Surrogate-model predictions

crystal; theory; remark; interfacial work of separation [J/m²]
AlP(110) deposited on CaI2(0001); estimated r2SCAN+rVV10; -; 0.19
Fe(110) deposited on NiPS3(001); estimated r2SCAN+rVV10; this method failed a lab check: work of separation; 2.09
MoC(10-10) deposited on As2Te3(100); estimated r2SCAN+rVV10; this method failed a lab check: work of separation; 0.72
fcc Co(110) deposited on Rh2O3(001); estimated r2SCAN+rVV10; this method failed a lab check: work of separation; 3.47
tetragonal BaTiO3(100) deposited on monoclinic Al2O3(100); estimated r2SCAN+rVV10; -; 2.05
ZrTe(10-10) deposited on CuAl(001); estimated r2SCAN+rVV10; -; 1.13
AuSn(0001) deposited on BaCu2Se2(101); estimated r2SCAN+rVV10; this method failed a lab check: work of separation; 1.29
I4/mcm Nb5Si3(100) on I41md NbAs(001); estimated r2SCAN+rVV10; -; 4.54
Cmcm YSi(111) on P-3m1 SrZn2P2(0001); estimated r2SCAN+rVV10; this method failed a lab check: work of separation; 1.48
ThNi2(10-10) deposited on Co2B(110); estimated r2SCAN+rVV10; -; 4.56
Pm-3m TiTc(110) on P-3m1 Ag2F(01-11); estimated r2SCAN+rVV10; -; 2.83
AuZn(111) deposited on HfB12(111); estimated r2SCAN+rVV10; -; 2.61
SiSe2(100) deposited on cubic CdSe(100); estimated r2SCAN+rVV10; -; 0.21
NbSe2(0001) deposited on MoGe2(100); estimated r2SCAN+rVV10; -; 0.95
SrMg(100) deposited on Pt(100); estimated r2SCAN+rVV10; -; 4.37
K(110)/Mo2N(101) interface; estimated r2SCAN+rVV10; this method has passed no lab check, and failed one on pairs that react; 1.37
IrO2(100) deposited on BaPd(010); estimated r2SCAN+rVV10; -; 2.48
P-6m2 MoP(10-11) on Fm-3m CoSi2(110); estimated r2SCAN+rVV10; -; 3.62
SrAg5(11-21) deposited on K(110); estimated r2SCAN+rVV10; -; 0.75
InTe(100) deposited on SrS(100); estimated r2SCAN+rVV10; this method failed a lab check: work of separation; 0.66
P4mm BaTiO3(110) on Im-3 IrP3(110); estimated r2SCAN+rVV10; -; 1.18
cubic C(111) deposited on RbNdS2(10-11); estimated r2SCAN+rVV10; -; 0.55
Mo2N(100) deposited on LaCuOSe(100); estimated r2SCAN+rVV10; this method failed a lab check: work of separation; 1.46
TiW(100) [bcc (100)] deposited on BaAg5(10-10); estimated r2SCAN+rVV10; -; 2.7
Rh2P(110) deposited on Al(100); estimated r2SCAN+rVV10; -; 3.3
Zr5Te4(100) deposited on HfTe2(0001); estimated r2SCAN+rVV10; -; 0.3
Fe4N(100) deposited on ZnO(11-20); estimated r2SCAN+rVV10; this method failed a lab check: work of separation; 2.36
VTc(110) deposited on MgPd(110); estimated r2SCAN+rVV10; -; 3.9
β-W(100) deposited on InGaAs2(100) [zincblende (110)]; estimated r2SCAN+rVV10; this method failed a lab check: work of separation; 2.89
P4/mmm CuAu(110) on Pm-3m ZrRu(110); estimated r2SCAN+rVV10; -; 3.46
Pm-3m Ca3PN(110) on Pnma SrHfO3(001); estimated r2SCAN+rVV10; -; 0.83
Zr3Al3C5(0001) deposited on LaRh(111); estimated r2SCAN+rVV10; -; 2.43